Estimates for ideal, clean interfaces

## cesium tellurium bromide (100) [Fm-3m] with a Nb2AlC(0001) [P6_3/mmc] overlayer
ML-predicted r2SCAN+rVV10 results
remark: this method failed a lab check: work of separation
ideal work of separation (W_sep): 0.82 J m-2